Rough figures, taken from calculations and perturbed at random

At the approximate HSE06 hybrid DFT level, a carbon–indium defect pair (C_O–In_Ga) in monoclinic gallium sesquioxide shows an Eb (neutral defects, positive = bound) of 0.16 eV.
According to approximate HSE06 hybrid DFT, a carbon–vacancy defect pair (C_Si–V_O) in α-quartz silicon(IV) oxide (remark: some electrons of C_Si(-2) may be the host's own; the host may rearrange around C_Si(-2)) has an Eb ((C_Si-V_O)^-2 formed from C_Si^-2 + V_O^0, positive = bound) of 1.61 eV.
According to approximate HSE06 hybrid DFT, a nitrogen–strontium defect pair (N_O–Sr_Hf) in polar orthorhombic hafnium(IV) oxide (Pca21, No. 29) has an Eb ((N_O-Sr_Hf)^0 formed from N_O^+2 + Sr_Hf^-2, positive = bound) of 1.57 eV.
According to approximate HSE06 hybrid DFT, O on N's site next to interstitial H in beta-Si3N4 (P63/m) (remark: the host may rearrange around O_N(-1)) has an Eb ((O_N-H_i)^-2 formed from O_N^-1 + H_i^-1, positive = bound) of -0.09 eV.
At the approximate HSE06 hybrid DFT level, a carbon–fluorine defect pair (C_Ga–F_N) in wurtzite gallium mononitride (P63mc, No. 186) shows an Eb (neutral defects, positive = bound) of 1.92 eV.
At the approximate HSE06 hybrid DFT level, a nitrogen–phosphorus defect pair (N_C–P_Si) in 3C-carborundum (F-43m, No. 216) shows an Eb ((N_C-P_Si)^+2 formed from N_C^+1 + P_Si^+1, positive = bound) of -1.15 eV.
At the approximate HSE06 hybrid DFT level, a beryllium–magnesium defect pair (Be_Al–Mg_Al) in wurtzite aluminium nitride shows an Eb ((Be_Al-Mg_Al)^-1 formed from Be_Al^0 + Mg_Al^-1, positive = bound) of 0.32 eV.
According to approximate HSE06 hybrid DFT, Hf on In's site next to Zn on Ga's site in InGaZnO4 (P2/m) (an ordered alloy) has an Eb ((Hf_In-Zn_Ga)^0 formed from Hf_In^+1 + Zn_Ga^-1, positive = bound) of 0.45 eV.
At the approximate HSE06 hybrid DFT level, a molybdenum–nitrogen defect pair (Mo_W–N_Se) in 2H-tungsten(IV) selenide shows an Eb ((Mo_W-N_Se)^-1 formed from Mo_W^0 + N_Se^-1, positive = bound) of -0.12 eV.
According to approximate HSE06 hybrid DFT, an aluminum–boron defect pair (Al_Si–B_Si) in disilicon dinitride oxide (Cmc21, No. 36) has an Eb ((Al_Si-B_Si)^-1 formed from Al_Si^-1 + B_Si^0, positive = bound) of 0.63 eV.
At the approximate HSE06 hybrid DFT level, an oxygen–oxygen defect pair (O_i–O_i) in hafnium zirconate (Pc, No. 7) (an ordered alloy) shows an Eb (neutral defects, positive = bound) of 0.28 eV.